Surrogate-model predictions

estimated r2SCAN+rVV10 predicts that the rhombohedral Bi(0001)/B2 YAg(110) interface has a W<sub>sep</sub> of 1.36 J m-2.
estimated r2SCAN+rVV10 gives the ZrSi2-type HfGe<sub>2</sub>(010)/orthorhombic W<sub>2</sub>C(010) interface a W<sub>sep</sub> of 3.84 J m-2.
estimated r2SCAN+rVV10 predicts that the tetragonal LaCuOSe(100)/rhombohedral RbErS<sub>2</sub>(10-14) interface has a W<sub>sep</sub> of 0.97 J m-2.
estimated r2SCAN+rVV10 gives Fm-3m Au(111) on P4/mmm NbRu(110) a W<sub>sep</sub> of 3.44 J m-2.
estimated r2SCAN+rVV10 predicts that Pnma Pd3B(001) on P63/mmc Nb2AlC(0001) has a W<sub>sep</sub> of 4.37 J m-2.
estimated r2SCAN+rVV10 predicts that orthorhombic perovskite BaTiO3(100) on top of rhombohedral LiCoO2(10-14) has a W<sub>sep</sub> of 2.61 J m-2.
estimated r2SCAN+rVV10 gives Pm-3n Nb3Sn(100) on R-3m Y2C(10-14) a W<sub>sep</sub> of 2.62 J m-2.
estimated r2SCAN+rVV10 gives P-421c Pd4S(100) on I4/mmm HfH2(112) a W<sub>sep</sub> of 3.94 J m-2.